Calculated results with some random noise added

| crystal | space group | system | theory | remark | result |
|---|---|---|---|---|---|
| monoclinic HfO2 | - | calcium on the hafnium site beside aluminum on the hafnium site | approximate HSE06 | the host may rearrange around Al_Hf–Ca_Hf(0); the host may rearrange around Ca_Hf(0) | charge-neutral pair binding energy 1.68 eV |
| diamond cubic Si | Fd-3m | complex of Au substituting for Si and Se at a Si site | approximate HSE06 | - | binding energy (positive if they attract) (Au_Si(-1) + Se_Si(+1) → Au_Si–Se_Si(0)) 2.06 eV |